A fitted model's guesses (not simulated directly).

a hexagonal Zr (10-11)/orthorhombic TiGe2 (111) stack was studied in ML-r²SCAN+rVV10 (remark: this method failed a lab check), where its ideal work of separation equals 3.6 J/m². Within ML-r²SCAN+U and HSE06, PrCrTeO6 [P-31c] is found to have an electronic contribution to the dielectric constant of 3.8. orthorhombic yttrium cobalt germanide YCo2Ge3 [Cmcm] was studied in ML-r²SCAN, from the Fermi surface, where its ⟨ħω_p⟩ equals 3.1 eV. Sc in contact with GaN (000-1) was studied in ML-r²SCAN with HSE06 band edges (remark: this method failed a lab check), where its n-type Schottky barrier height equals 0.3 eV.